Rough figures, taken from calculations and perturbed at random.

Q: What is the approximate r2SCAN with HSE06 band edges Schottky barrier Φ_n for the palladium monogermanide/gallium antimonide (110) contact (remark: this method failed a lab check: a barrier's change between two contacts on one III–V crystal; this method failed a lab check: a barrier's change between two nitrides or other such compounds on Si or Ge)? A: about 0.52 eV.
In the case of the gallium–hydrogen complex (Ga_Zn–H_i) in wurtzite zinc(II) oxide (P63mc, #186), the binding energy E_b ((Ga_Zn-H_i)^2+ formed from Ga_Zn^+ + H_i^+, positive if bound) from approximate PBE0 is about -0.14 eV.
For reference, the approximate r2SCAN with HSE06 band edges Schottky barrier Φ_n for the ZrNi2Si2/germanium(100) contact (remark: this method failed its lab check) is 0.57 eV.
For indium diffusing interstitially in θ-aluminium oxide (1+ charge state), the approximate r2SCAN meta-GGA activation barrier for 3D migration (upper bound) is about 2.8 eV.
Based on approximate HSE06 hybrid DFT, the E_c − ε(2-/3-) for Zn on Ga's site next to a vacancy of Ga in CuAu-I ordered InGaAs2 (P-4m2, an ordered alloy) (remark: Zn_Ga–v_Ga(-2) is lower with its parts further apart; the host may rearrange around Zn_Ga–v_Ga(-2); Zn_Ga–v_Ga can rearrange into a lower defect; at or just beyond a band edge in HSE06) is estimated at about -0.31 eV.
